Estimated by a model fitted to DFT

Task: estimate the surrogate HSE06 result for Nb on Hf's site next to interstitial Li in monoclinic HfO2 (P21/c).
Answer: association energy (> 0 is attractive) for (Nb(Hf)–Li(i))⁺² formed from Nb(Hf)⁺¹ + Li(i)⁺¹ -0.09 eV

Task: estimate the surrogate HSE06 result for the Zr-vacancy pair (Zr(Sn)–V(O)) in romarchite (tin monoxide) (remark: shallow levels aren't counted).
Answer: transition level ε(+2/0) measured from the VBM 0.31 eV

Q: What does estimated HSE06 give for the S-Zn pair (S(O)–Zn(Si)) in low quartz (silica) (remark: shallow levels aren't counted)?
A: The transition level ε(+3/+2) measured down from the CBM is 7.22 eV.

Q: What does ML-predicted HSE06 give for the Sc-Na pair (Sc(Zn)–Na(i)) in ZnTe (zinc telluride)?
A: The association energy (> 0 is attractive) for (Sc(Zn)–Na(i))⁺² formed from Sc(Zn)⁺¹ + Na(i)⁺¹ is -0.19 eV.

Task: estimate the ML-estimated HSE06 result for the N-Si pair (N(O)–Si(La)) in A-type lanthanum oxide.
Answer: association energy (> 0 is attractive) for (N(O)–Si(La))⁺⁸ formed from N(O)⁺⁷ + Si(La)⁺¹ 0.95 eV

Task: estimate the surrogate HSE06 result for Mo on Sc's site next to Mo on Sc's site in cubic Sc2O3 (Ia-3) (remark: shallow levels aren't counted).
Answer: transition level ε(+1/0) measured from the VBM 4.14 eV

Task: estimate the surrogate HSE06 result for the N-Ni pair (N(O)–Ni(Al)) in α-alumina.
Answer: association energy (> 0 is attractive) for (N(O)–Ni(Al))⁺² formed from N(O)⁺² + Ni(Al)⁰ 2.37 eV

Task: estimate the surrogate r²SCAN result for Mn interstitial migration in GaN (gallium nitride) (3+ charge state).
Answer: migration barrier 1.23 eV

Task: estimate the surrogate HSE06 result for the W-Zn pair (W(Ge)–Zn(Ge)) in Ge (germanium).
Answer: association energy (> 0 is attractive) for (W(Ge)–Zn(Ge))⁰ formed from W(Ge)⁺² + Zn(Ge)⁻² 1.48 eV

Task: estimate the surrogate HSE06 result for vacancy-assisted diffusion of substitutional As on Ca sites in fluorite-type calcium fluoride (Fm-3m, No. 225) (1+ charge state).
Answer: migration barrier 2.27 eV

Task: estimate the ML-predicted HSE06 result for the Mg-Sb pair (Mg(Ge)–Sb(Ge)) in rutile germanium dioxide (P42/mnm, No. 136).
Answer: association energy (> 0 is attractive) for neutral defects 3.57 eV

Q: What does ML-HSE06 give for the Y-Fe pair (Y(Zr)–Fe(i)) in monoclinic ordered Hf0.5Zr0.5O2 (Pc, No. 7) (chemically ordered alloy)?
A: The association energy (> 0 is attractive) for (Y(Zr)–Fe(i))⁻¹ formed from Y(Zr)⁻¹ + Fe(i)⁰ is 0.16 eV.

Q: What does surrogate HSE06 give for Al on W's site next to C on S's site in 2H-WS2 (P63/mmc)?
A: The association energy (> 0 is attractive) for Fermi level at the conduction band minimum is -1.09 eV.

Q: What does estimated HSE06 give for Al on Mg's site next to Hf on Mg's site in MgO (Fm-3m) (remark: shallow levels aren't counted)?
A: The transition level ε(+3/+2) measured from the VBM is 4.89 eV.

Task: estimate the ML-estimated HSE06 result for Pt on C's site next to interstitial C in 3C-SiC (F-43m).
Answer: association energy (> 0 is attractive) for (Pt(C)–C(i))⁻¹ formed from Pt(C)⁻¹ + C(i)⁰ 2.72 eV

Q: What does ML-HSE06 give for the Nb-Ni pair (Nb(Cd)–Ni(Cd)) in CdTe (cadmium telluride)?
A: The association energy (> 0 is attractive) for neutral defects is 0.03 eV.